Learned estimates of DFT results for materials that may not exist (not first-principles results)

ML-r²SCAN+rVV10, quasi-harmonic to first order run on MgZr₄N₅ (No. 71) finished: r2SCAN-calculated average linear thermal expansivity at room temperature = 7.1 10⁻⁶/K
ML-DFT (r2SCAN) run on Ni₃Al (No. 221) finished: mean linear CTE at room temperature = 10.9 10⁻⁶/K
ML-r²SCAN, quasi-harmonic to first order run on Fe₂₀Al₃B₆ (No. 225) finished: r2SCAN-calculated average linear thermal expansivity at room temperature = 11.2 10⁻⁶/K
ML-DFT (r2SCAN) run on MgGa₂O₄ (No. 227) finished: mean linear CTE at room temperature = 6.5 10⁻⁶/K
ML-r²SCAN, quasi-harmonic to first order run on Mg₄Nb₂O₉ (No. 165) finished: r2SCAN-calculated average linear thermal expansivity at room temperature = 8.5 10⁻⁶/K
ML-r²SCAN, quasi-harmonic to first order run on SrLa₂O₄ (No. 62) finished: r2SCAN-calculated average linear thermal expansivity at room temperature = 13.3 10⁻⁶/K
ML-r²SCAN, quasi-harmonic to first order run on Ce₆ZnGa₃Hg₂O₃ (No. 156) finished: r2SCAN-calculated average linear thermal expansivity at room temperature = 12.8 10⁻⁶/K
ML-r²SCAN+rVV10, quasi-harmonic to first order run on CsDyScS3 (Cmcm) finished: r2SCAN-calculated average linear thermal expansivity at room temperature = 15.7 10⁻⁶/K
ML-DFT (r2SCAN) run on Y2AsSn (Immm) finished: mean linear CTE at room temperature = 10.5 10⁻⁶/K
ML-DFT (r2SCAN) run on B₃N (No. 227) finished: mean linear CTE at room temperature = 2.3 10⁻⁶/K
ML-DFT (r2SCAN) run on TiTe₂O₆ (No. 63) finished: mean linear CTE at room temperature = 10.8 10⁻⁶/K
ML-r²SCAN, quasi-harmonic to first order run on AuLuO₂ (No. 166) finished: r2SCAN-calculated average linear thermal expansivity at room temperature = 3.0 10⁻⁶/K